ML estimates for possibly hypothetical materials (not simulated directly):

With ML-DFT-r2SCAN, we obtain for Dy3Fe6Ge5 (Immm) a bulk modulus B of 111 GPa. Calculations on Ag₅Zn (R32) with ML-DFT-r2SCAN yield a resistivity ρ at 300 K of 4.12 μΩ cm. Calculations on WSeF₂ (Pnnm) with ML-DFT-HSE06 yield an electronic dielectric constant of 5.42. Calculations on MnCr₂Ag₃SbS₈ (Imm2) with ML-DFT-r2SCAN yield a predicted band gap of 0.11 eV. Calculations on Ti2Bi2Au3Se9 (R-3m) with ML-r²SCAN+rVV10 (remark: without LO-TO splitting) yield a highest-frequency Γ mode without LO–TO splitting of 275 cm-1. Calculations on triclinic KGdMo₂O₈(012) surface (from the bulk band edges) with ML-r²SCAN+U yield a VBM depth below vacuum of 7.72 eV. Calculations on Fe11LuGa20O48 (F222) with ML-DFT-HSE06 yield an E_form of -1.93 eV atom⁻¹. With ML-r²SCAN+rVV10 with HSE06 band edges, we obtain for Fm-3m NaF(100) on P-3m1 CaZn2P2(0001) a valence-band offset (NaF minus CaZn₂P₂) of -5.36 eV.